Surrogate-model predictions

ML-predicted r²SCAN+rVV10 predicts that R-3m Y2C(0001)/Fm-3m KCl(100) (remark: this method failed a lab check: work of separation) has a work of separation of 0.28 J/m².

ML-predicted r²SCAN+rVV10 predicts that P6322 Ni3N(0001)/P-3m1 Ta2C(0001) has a work of separation of 5.77 J/m².

ML-predicted r²SCAN+rVV10 predicts that Pm-3m LaMg(111)/P3221 SiO2(10-10) (remark: this method failed a lab check: work of separation) has a work of separation of 3.27 J/m².

ML-predicted r²SCAN+rVV10 predicts that I4/mcm Ir3Si(001)/I4/mmm Pt2Si(100) has a work of separation of 4.06 J/m².

ML-predicted r²SCAN+rVV10 gives Ibam Ba2ZnBi2(010)/I4/mcm Ba3SiO5(001) a work of separation of 0.79 J/m².

ML-predicted r²SCAN+rVV10 gives Pm-3m HoTl(110)/I4/mmm TaNi2(001) a work of separation of 3.38 J/m².

ML-predicted r²SCAN+rVV10 gives the Pb(111)/CrB-type VB(111) interface (remark: this method has passed no lab check, and failed one on pairs that react) a work of separation of 1.72 J/m².

ML-predicted r²SCAN+rVV10 gives P-3m1 Ag2F(01-11)/R-3 Pd20Te7(01-12) a work of separation of 1.55 J/m².

ML-predicted r²SCAN+rVV10 predicts that Fm-3m ZrO2(111) on Fm-3m CsH(100) has a work of separation of 0.32 J/m².

ML-predicted r²SCAN+rVV10 gives Fm-3m Ir(110)/Cmcm YGe(010) a work of separation of 4.53 J/m².

ML-predicted r²SCAN+rVV10 gives I4/m Nb5Te4(110)/Pnma Ni2Ge(100) a work of separation of 1.69 J/m².

ML-predicted r²SCAN+rVV10 gives Cmcm VB(010) on Fm-3m LuS(100) a work of separation of 2.38 J/m².

ML-predicted r²SCAN+rVV10 predicts that Fm-3m VH2(110) on Fd-3m Bi2Ir2O7(110) has a work of separation of 3.33 J/m².

ML-predicted r²SCAN+rVV10 gives Fm-3m SrO(100)/R-3m CuAlO2(01-12) a work of separation of 0.78 J/m².

ML-predicted r²SCAN+rVV10 predicts that P63/m LaBr3(11-20) on I-4 BAsO4(100) has a work of separation of 0.2 J/m².

ML-predicted r²SCAN+rVV10 gives P63/mmc CuAlO2(10-10)/Pm-3m KMgF3(100) a work of separation of 0.49 J/m².

ML-predicted r²SCAN+rVV10 predicts that Cmcm ZrSi2(010)/P42/nmc HfO2(100) (remark: this method failed a lab check: work of separation) has a work of separation of 1.83 J/m².

ML-predicted r²SCAN+rVV10 predicts that Pnma GdScO3(110) on Cmc21 Si2N2O(100) has a work of separation of 2.86 J/m².

ML-predicted r²SCAN+rVV10 gives I4/mmm Ca4P2O(001) on I-42d SiO2(110) a work of separation of 1.91 J/m².

ML-predicted r²SCAN+rVV10 gives F-43m SiC(110)/Fm-3m BaF2(110) a work of separation of 1.39 J/m².

ML-predicted r²SCAN+rVV10 gives R-3m Ti5Al2C3(0001)/P63/mmc Nb2GaC(0001) a work of separation of 4.99 J/m².

ML-predicted r²SCAN+rVV10 gives C2/c Cu6Sn5(100)/Pm-3n Mo3Ge(110) a work of separation of 3.64 J/m².

ML-predicted r²SCAN+rVV10 predicts that P21/c Ca3WO6(010) on Pnma LaLuO3(100) has a work of separation of 2.57 J/m².

ML-predicted r²SCAN+rVV10 predicts that P63/mmc Cr2AlC(10-10)/Fm-3m NdS(100) has a work of separation of 1.2 J/m².

ML-predicted r²SCAN+rVV10 predicts that R32 Ni3Se2(10-11)/C2/m Hf2Te(001) has a work of separation of 1.11 J/m².

ML-predicted r²SCAN+rVV10 gives Fm-3m YN(100)/I4/mmm Ca4P2O(001) a work of separation of 0.74 J/m².

ML-predicted r²SCAN+rVV10 predicts that R-3m NaN3(01-12)/F-43m AlP(100) has a work of separation of 0.63 J/m².

ML-predicted r²SCAN+rVV10 gives Pm-3m Cu3Au(100) on R-3m NaLuS2(10-14) (remark: this method failed a lab check: work of separation) a work of separation of 1.17 J/m².

ML-predicted r²SCAN+rVV10 gives Pa-3 PdSb2(111)/P6322 Ni3N(0001) a work of separation of 2.81 J/m².

ML-predicted r²SCAN+rVV10 gives Im-3m Li(111)/P63/mmc Mg(0001) a work of separation of 1.13 J/m².

ML-predicted r²SCAN+rVV10 predicts that I4/mmm WSi2(001)/P-3m1 SrMg2N2(0001) (remark: this method failed a lab check: work of separation) has a work of separation of 2.13 J/m².

ML-predicted r²SCAN+rVV10 gives P3121 Te(10-10)/Fd-3m Ca2Ta2O7(100) a work of separation of 0.29 J/m².